formula  theory  remark  work of separation with slabs frozen at the interface geometry [J m-2]
crystalline Cd3TiC4 on amorphous ZrO2  ML-r2SCAN meta-GGA  a learned potential made the glass  1.73
La₃Nb/HfO₂ gate stack  ML-r2SCAN meta-GGA  a learned potential made the glass  3.09
BaPd/Al₂O₃ gate stack  ML-r2SCAN meta-GGA  a learned potential made the glass  1.67
crystalline Nb₃Hf/ZrO₂ gate stack, with 4.5 interfacial O atoms per nm²  ML-r2SCAN meta-GGA  a learned potential made the glass  3.21
Ru₃Lu/HfO₂ gate stack  ML-r2SCAN meta-GGA  a learned potential made the glass  3.29
Ir₃Si/ZrO₂ gate stack, with 2 interfacial O atoms per nm²  ML-r2SCAN meta-GGA  a learned potential made the glass  2.37
RhSi/SiO₂ gate stack  ML-r2SCAN meta-GGA  a learned potential made the glass  0.38
largely disordered Sr3Nb on amorphous ZrO2 with 7 O/nm² between them  ML-r2SCAN meta-GGA  a learned potential made the glass  3.36
Cd/HfSiO₄ gate stack, with 4.5 interfacial O atoms per nm²  ML-r2SCAN meta-GGA  a learned potential made the glass  1.97
crystalline MgTc/Al₂O₃ gate stack  ML-r2SCAN meta-GGA  a learned potential made the glass  2.46
Ta₃Mo/Al₂O₃ gate stack  ML-r2SCAN meta-GGA  a learned potential made the glass  2.92
crystalline MoTiC2 on amorphous ZrO2  ML-r2SCAN meta-GGA  a learned potential made the glass  1.48